Machine-learning estimates, not calculations

Calculations on YIr$_{2}$(110) on a Li(110) substrate with estimated r²SCAN+rVV10 yield a work of separation (WoS) of 2.73 J m⁻². Calculations on Fm-3m ScAs(100) on P21/c Co2Al9(001) with estimated r²SCAN+rVV10 yield a work of separation (WoS) of 1.85 J m⁻². With estimated r²SCAN+rVV10, we obtain for Pt(001) in contact with Ca-terminated CaZrO$_{3}$(010) (remark: this method failed a lab check: a work of adhesion's change between two substrates) an interfacial cleavage energy of 1.62 J m⁻². With estimated r²SCAN+rVV10, we obtain for NdGa$_{2}$(10$\bar{1}$2) on a Ta$_{2}$C(01$\bar{1}$1) substrate a work of separation (WoS) of 2.64 J m⁻². Calculations on ScS(100) on a δ-NbN(100) substrate with estimated r²SCAN+rVV10 yield a work of separation (WoS) of 1.04 J m⁻². With estimated r²SCAN+rVV10, we obtain for Co$_{2}$AlSi$_{2}$(0001) on a MgBr$_{2}$(0001) substrate (remark: this method failed a lab check: work of separation) a work of separation (WoS) of 0.27 J m⁻². Calculations on P2/c YTaO4(010) on F-43m ZnTe(110) with estimated r²SCAN+rVV10 yield a work of separation (WoS) of 0.24 J m⁻². With estimated r²SCAN+rVV10, we obtain for Pt$_{2}$Si(100) on a PtCoO$_{2}$(0001) substrate a work of separation (WoS) of 4.73 J m⁻².